ML estimates for real and hypothetical materials (not simulated directly).

[ML-r2SCAN with HSE06 band edges] Cd4Al6WS16 [I-43m], Al_Cd (remark: further charges may be stable): (+1/0) defect level above the top of the valence band = 2.2 eV
[ML-r2SCAN with HSE06 band edges] Sb2O2(SO4) [P2_12_12], O_i (remark: further charges may be stable): (+1/0) defect level above the top of the valence band = 0.9 eV
[ML-r2SCAN+rVV10 with HSE06 band edges] K2TlInSe4 [I-4], V_K (remark: further charges may be stable): (+1/0) defect level above the top of the valence band = 0.3 eV
[ML-r2SCAN+rVV10 with HSE06 band edges] AgCdAlSe3 [Cm], Cd_Ag (remark: further charges may be stable): (+1/0) defect level above the top of the valence band = 1.3 eV
[ML-r2SCAN+rVV10 with HSE06 band edges] ordered Mg0.5Zn0.5Se [R3m], Fe_Mg (remark: further charges may be stable): (+1/0) defect level above the top of the valence band = 1.0 eV
[ML-r2SCAN with HSE06 band edges] Cd3CuB3Te2O6 [I-42d], H_i (remark: further charges may be stable): (+1/0) defect level above the top of the valence band = 1.0 eV
[ML-DD-RSH-CAM] AgCuAl2Te4 [I-42m], Sr on Ag's site (remark: further charges may be stable): (+1/0) defect level above the top of the valence band = 1.7 eV
[ML-DD-RSH-CAM] Ga(BrO3)3 [P63], interstitial O (remark: further charges may be stable): (+1/0) defect level above the top of the valence band = 3.2 eV